Surrogate-model predictions

{"formula": "monoclinic HfO2", "case": "one Cu atom in an interstitial position immediately neighbouring N at an interstitial site", "xc": "ML-estimated HSE06", "remark": "shallow levels aren't counted", "ε(+3/+2) − E_V [eV]": 1.9}